About these data: all values are estimated by a machine-learned model of the named method and are neither calculated nor measured. Some random noise has been added.

For interstitial Ta attached to a vacant site bordered by one Zn in substitutional positions in Si (remark: all defects neutral), the ML-HSE06 interstitial-to-cluster binding energy is about 3.0 eV.
The ML-HSE06 value of the binding energy for the nearest-neighbour pair of Mg on a host lattice site and one Mo atom in place of a host Ge atom in germanium (remark: all defects neutral) is 1.5 eV.
With exchange and correlation described by ML-HSE06, the complex binding energy (sum of the two neutral formation energies minus that of the neutral pair) for the nearest-neighbour pair of the Au-on-Ge substitution and a single Zn atom replacing Ge in Ge is 0.4 eV.
When one Ni atom in place of a host Si atom immediately neighbouring N at an interstitial site in silicon (remark: all defects neutral) is treated with ML-HSE06, the pair binding energy is 1.57 eV.
If you need the binding energy for As on the Si sublattice next to substitutional W on the Si site in silicon (remark: all defects neutral), ML-HSE06 gives 1.6 eV.
At the ML-HSE06 level, the pair dissociation energy (energy needed to split the neutral pair into isolated neutral defects) for the B interstitial and Zr substituting for Ge side by side in SiGe is about 1.8 eV.
